A fitted model's guesses for materials that may not exist

Task: estimate the ML-HSE06 result for orthorhombic KLi5S3 (Imm2).
Answer: estimated band gap 4.25 eV

Task: estimate the ML-r2SCAN+rVV10 result for monoclinic SnBiCuSe3(10-1) (P2_1/m) (from the bulk band edges).
Answer: ionization potential 4.47 eV

Q: What does ML-r²SCAN give for cubic Zr26RuO54 (Fm-3m)?
A: The mean electron mass is 6.3 electron masses.

Task: estimate the ML-r²SCAN result for rhombohedral Cu3GeS3 (R-3) (remark: without LO-TO splitting).
Answer: top optical phonon 347 cm⁻¹

Task: estimate the ML-HSE06+SOC result for Al0.6875Ga0.3125N/In0.0625Al0.9375N (substrate: GaN(0001)) (remark: this method failed a lab check).
Answer: electron barrier from the first layer into the second 0.15 eV

Q: What does ML-r²SCAN give for orthorhombic TaRu2P (Pnma)?
A: The plasma frequency is 2.27 eV.

Q: What does ML-r2SCAN+rVV10 with HSE06 band edges give for the Zn_Sc defect in monoclinic YSc2In3Se6 (C2/m) (in the growth regime where the defect forms most readily) (remark: further charges may be stable)?
A: The formation energy with Fermi level in mid gap is 0.06 eV.

Task: estimate the ML-r²SCAN result for monoclinic Ba12Hf6Zr5TiS36 (C2/m) (remark: without LO-TO splitting).
Answer: top optical phonon 414 cm⁻¹